Formula & Space group & Case & Functional & Remark & Result \\
\hline
NiRuCu6 & P4/mmm, no. 123 & - & ML-DFT-r2SCAN & - & plasma frequency 4.37 eV \\
LiCuZr2F11 & P-1, no. 2 & (0 1 0) surface plane, from the bulk band edges & ML-DFT-HSE06 & - & ionization potential 9.94 eV \\
perovskite InCoO3 & Pnma, no. 62 & - & ML-r²SCAN+U & - & m_e* 1.10 m0 \\
Im-3m Li(100) on Fm-3m Cu(110), fit 4 & - & - & ML-r²SCAN+rVV10 & this method failed a lab check & interfacial work of separation 2.15 J/m^2 \\